formula & functional & remark & work of separation [J/m^2] \\
\hline
Ru(0001) on MoSi-terminated Mo$_{3}$Si(001) & ML-r2SCAN+rVV10 & this method failed a lab check & 4.69 \\
Ag(001) on Ta-terminated TaB$_{2}$(0001) & ML-r2SCAN+rVV10 & this method failed a lab check & 3.24 \\
CuPd(110) on CaWO$_{4}$(001) & ML-r2SCAN+rVV10 & this method failed a lab check & 0.68 \\
Fe(110) on Sc2O3(110) (bixbyite structure) & ML-r2SCAN+rVV10 & this method failed a lab check & 1.54 \\
Pt(111) on Pt$_{2}$Si(101) & ML-r2SCAN+rVV10 & this method failed a lab check & 3.05 \\
CuPd(110) on N-terminated Ta$_{2}$N(0001) & ML-r2SCAN+rVV10 & this method failed a lab check & 2.16 \\
Au(111) on SrO(110) & ML-r2SCAN+rVV10 & this method failed a lab check & 1.19 \\
Rh(001) on PbF$_{2}$(111) & ML-r2SCAN+rVV10 & this method failed a lab check & 0.97 \\
Pt(111) on Na$_{2}$O(111) & ML-r2SCAN+rVV10 & this method failed a lab check & 0.81 \\
Os(0001) on Sr-ended SrZrO3(010) (orthorhombic perovskite structure) & ML-r2SCAN+rVV10 & this method failed a lab check & 0.99 \\
W(110) on HfSi(210) & ML-r2SCAN+rVV10 & this method failed a lab check & 4.26 \\
Ba(110) on Ta$_{2}$O$_{5}$(111) & ML-r2SCAN+rVV10 & this method failed a lab check & 1.67 \\